Within ML-r2SCAN, Ca2Cd3Ge3As10 [P21/c] (remark: without LO-TO splitting) is found to have an ω_max(Γ) of 289 cm⁻¹. Within ML-r2SCAN+rVV10, rhombohedral Na3VS4 [R3c] is found to have a heat of formation of -1.2 eV atom⁻¹. Se_Mn in rhombohedral ordered MnSe0.2S0.8 [R3m] was studied in ML-r2SCAN+rVV10 with HSE06 band edges (remark: further charges may be stable), where its ε(0/−1) − Ev equals 1.7 eV. orthorhombic Sc2Rh3In5 [Cmc2_1] was studied in ML-r2SCAN, where its intrinsic resistivity at 300 K equals 63 μΩ-cm. Within ML-r2SCAN, triclinic Zr2TlCu3O10 [P1] is found to have a r2SCAN-BTE orientationally averaged lattice thermal conductivity at room temperature in the isotopically pure limit of 5 W/(m·K). Within ML-r2SCAN+rVV10, the (102) face of monoclinic La4SnSbSe2 [P2/m] is found to have a surface energy per unit area of 0.7 J/m2. Within ML-r2SCAN+rVV10, orthorhombic Sr3AsN [Pnma] is found to have a heat of formation of -1.2 eV atom⁻¹. Within ML-r2SCANh, triclinic ordered Ca3.75Ba0.25ZnO5 [P1] (remark: without LO-TO splitting) is found to have an ω_max(Γ) of 578 cm⁻¹.